Rough figures, taken from calculations and perturbed at random

- alpha-quartz O2Si, P_Si–O_i center: approximate DFT-HSE06 E_bind (positive means attraction) for P_Si⁺¹ + O_i⁻¹ ⇌ (P_Si-O_i)⁰ 1.53 eV
- diamond cubic Si in Fd-3m, As on Si's site next to Ga on Si's site: approximate DFT-HSE06 E_bind (positive means attraction) for Fermi level in the middle of the gap 0.76 eV
- 2H-MoS2 in P6_3/mmc, hexagonal, C_S–Se_S center: approximate DFT-HSE06 E_bind (positive means attraction) for neutral defects -0.04 eV
- ordered Hf0.5Zr0.5O2 in Pc, monoclinic, O_i–O_i center, ordered alloy: approximate DFT-HSE06 E_bind (positive means attraction) for O_i⁰ + O_i⁰ ⇌ (O_i-O_i)⁰ -0.1 eV
- monoclinic O2Zr, Cl_O–N_O center: approximate DFT-HSE06 E_bind (positive means attraction) for Cl_O⁺¹ + N_O⁺² ⇌ (Cl_O-N_O)⁺³ 0.41 eV
- monoclinic HfO2 in P2_1/c, monoclinic, S_O–Li_i center: approximate DFT-HSE06 (remark: a level of S_O–Li_i may be missing) E_bind (positive means attraction) for S_O⁰ + Li_i⁺¹ ⇌ (S_O-Li_i)⁺¹ 0.08 eV
- 4H-CSi in P6_3mc, hexagonal, Ge_Si–Si_C center: approximate DFT-HSE06 (remark: Ge_Si–Si_C(0) can rearrange into a lower defect) E_bind (positive means attraction) for neutral defects -0.33 eV
- zinc-blende Si0.5Ge0.5 in F-43m, cubic, Sb_Si–V_Si center, ordered alloy: approximate DFT-HSE06 (remark: Sb_Si–v_Si(0) can rearrange into a lower defect; Sb_Si–v_Si can rearrange into a lower defect) E_bind (positive means attraction) for Sb_Si⁺¹ + V_Si⁻¹ ⇌ (Sb_Si-V_Si)⁰ 0.29 eV
- α-Al2O3 in R-3c, rhombohedral, Ga_Al–O_i center: approximate DFT-HSE06 E_bind (positive means attraction) for Fermi level in the middle of the gap 0 eV
- h-BN, C_B–Mg_B center: approximate DFT-HSE06 E_bind (positive means attraction) for C_B⁺¹ + Mg_B⁻¹ ⇌ (C_B-Mg_B)⁰ 1.75 eV
- wurtzite GaN in P6_3mc, hexagonal, Fe_Ga–Sc_Ga center: approximate DFT-HSE06 E_bind (positive means attraction) for neutral defects -0.01 eV
- c-AsB, As_B–V_B center: approximate DFT-HSE06 E_bind (positive means attraction) for Fermi level in the middle of the gap 1.87 eV
- wurtzite BeO, V_Be–V_Be center: approximate DFT-HSE06 (remark: v_Be–v_Be(+1) can rearrange into a lower defect; the host may rearrange around v_Be–v_Be(+1); v_Be–v_Be can rearrange into a lower defect) E_bind (positive means attraction) for V_Be⁰ + V_Be⁺¹ ⇌ (V_Be-V_Be)⁺¹ 1.02 eV
- zincite (OZn), Al_Zn–Mg_Zn center: approximate DFT-HSE06 E_bind (positive means attraction) for Fermi level in the middle of the gap 0.14 eV
- zinc-blende GaAs in F-43m, Si on Ga's site next to Sn on Ga's site: approximate DFT-HSE06 E_bind (positive means attraction) for Fermi level at the valence band maximum -0.01 eV
- zinc-blende GaP in F-43m, cubic, Te_P–V_Ga center: approximate DFT-HSE06 (remark: v_Ga can rearrange into a lower defect) E_bind (positive means attraction) for Te_P⁺¹ + V_Ga⁻³ ⇌ (Te_P-V_Ga)⁻² 1.89 eV